According to ML-DFT-r2SCAN, Zn3Au4Al4 [Immm] has a maximum Drude plasma frequency of 6.99 eV.